# Neural-network predictions for real and hypothetical materials (not first-principles results)

We ran ML-r2SCAN+rVV10 on Ca/Sn site exchange in Ca3Sc6SnSe13 (R-3m, no. 166) (charge: 0) and found that its energy to exchange two nearby atoms is -0.2 eV.

When K2Pt(111) on top of potassium telluride (111) is calculated with ML-r2SCAN+rVV10 (remark: this method failed a lab check), the work of separation is 0.3 J/m².

When the zirconium disulfide (0001)/lithium oxide (111) heterojunction is calculated with ML-r2SCAN+rVV10 with HSE06 band edges, the valence offset (film less substrate) is -0.5 eV.

When a KTaxSb1−xO3 (x = 0.5)/yttrium indium oxide heterostructure, (001) orientation, at the in-plane lattice constant of SrTiO3 is calculated with an ML model of a dielectric-dependent hybrid+SOC (remark: this method failed a lab check), the hole barrier from the first layer into the second is -0.8 eV.

When a (010) slab of RbMnBaSb2 (Cccm, no. 66) is calculated with ML-r²SCAN, the surface energy is 0.2 J/m².

When HfMo2(111) on top of gallium arsenide (111)B is calculated with ML-r2SCAN+rVV10 (remark: this method failed a lab check), the work of separation is 3.8 J/m².

We ran ML-r²SCAN on Pd5O7 (Imm2, no. 44) and found that its energy of formation is -0.5 eV per atom.

We ran ML-r²SCAN on La3Sm4Zn3Co7 (P-3m1, no. 164) (remark: 4f levels left out) and found that its estimated band gap is 0.0 eV.

When MgAg2Hg (Pna21) is calculated with ML-r²SCAN, the plasma frequency is 6.9 eV.

When the ZrRu–InGaP2(001) interface is calculated with ML-r2SCAN with HSE06 band edges (remark: this method failed a lab check), the electron barrier is 0.7 eV.

We ran ML-HSE06+SOC on a Si1−xGex (x = 0.4375)/Si1−xGex (x = 0.71875) heterostructure, (001) orientation, at the in-plane lattice constant of Si0.25Ge0.75 (remark: this method failed a lab check) and found that its electron barrier from the first layer into the second is 0.3 eV.

When a-SiO2-Y2O3-MgO (molar ratio 54.2:20.5:25.3) is calculated with an ML model of a learned potential, the density is 3.6 g/cm³.

When the interface between osmium(0001) and fluorite-structured calcium fluoride (110) is calculated with ML-r2SCAN+rVV10 (remark: this method failed a lab check), the work of separation is 0.6 J/m².

When an In0.8125Al0.125Ga0.0625As/InxAl1−xSb (x = 0.0625) heterostructure, (001) orientation, at the in-plane lattice constant of InP is calculated with ML-HSE06+SOC (remark: this method failed a lab check), the electron barrier from the first layer into the second is 0.9 eV.

We ran ML-r2SCAN+rVV10 with HSE06 band edges on the tantalum diboride (10-11)/aluminum fluoride (0001) interface (remark: this method failed a lab check) and found that its electron barrier is 3.1 eV.

When a silicon/Si1−xGex (x = 0.1875) heterostructure, (001) orientation, at the in-plane lattice constant of Si0.25Ge0.75 is calculated with ML-HSE06+SOC (remark: this method failed a lab check), the hole barrier from the first layer into the second is -0.1 eV.

We ran ML-r2SCAN with HSE06 band edges on PtSn2 on AlSb(001) (remark: this method failed a lab check) and found that its electron barrier is 1.0 eV.

When PdPtCaIn (Pmmm, no. 47) is calculated with ML-r²SCAN, the plasma frequency is 6.2 eV.

When TiTa10Nb3N7 (P3) is calculated with ML-r²SCAN, the estimated band gap is 0.0 eV.

When the IrSn–AlGaAs2(001) interface is calculated with ML-r²SCAN, the interface energy is 0.9 J/m².

When an isolated Ge solute atom in Nb is calculated with ML-r²SCAN, the heat of solution from its element is -1.0 eV.

We ran ML-r2SCAN+rVV10 on the (102) surface of Sn2Bi4Te3Se6 (I-42m) and found that its ionization potential is 5.0 eV.

We ran ML-HSE on a (001) slab of ZnSb2 (P21/c, no. 14) (from the bulk band edges) and found that its ionization potential is 4.6 eV.

We ran ML-r2SCAN+rVV10 with HSE06 band edges on the interface between zinc(0001) and orthorhombic perovskite-structured lanthanum indate (100) and found that its electron barrier is 1.3 eV.

We ran ML-r2SCAN+rVV10 on the interface between iron(110) and β-YF3-structured yttrium fluoride (010) (remark: this method failed a lab check) and found that its work of separation is 0.6 J/m².

We ran an ML model of a learned potential on a-Ga41S29Ge18Sb12 and found that its density is 4.4 g/cm³.

When the a-Al2O3/Pb3Ru interface is calculated with ML-r²SCAN (remark: a learned potential made the glass; this method failed a lab check), the effective work function is 4.1 eV.

We ran ML-r²SCAN on La2Cu4InSn3 (P-4m2, no. 115) and found that its energy of formation is -0.5 eV per atom.

When a (20-1) slab of Ca4Al4Ag7Au2 (C2/m, no. 12) is calculated with ML-r²SCAN, the work function is 3.4 eV.

When CaTi3CoC2 (P-1, no. 2) is calculated with ML-r²SCAN (remark: without LO-TO splitting), the top optical phonon is 685 cm⁻¹.

When the LuI3 bilayer is calculated with ML-r2SCAN+rVV10 (remark: this method failed a lab check), the work of separation is 0.18 J/m².

We ran ML-r2SCAN with HSE06 band edges on interstitial fluorine in Li6NF3 (Ibca, no. 73) (remark: further charges may be stable) and found that its transition level above valence band (0/-1) is 1.1 eV.